Properties predicted by machine learning for possibly hypothetical materials.

amorphous Al63Y18Sc13Si6 oxide | ML-r2SCAN (remark: a learned potential made the glass) | ΔEf: -3.31 eV/atom
film of Cs2PtCl6(110) on LiCl(100) | ML-r2SCAN+rVV10 with HSE06 band edges | VBO (Cs2PtCl6 − LiCl): -0.04 eV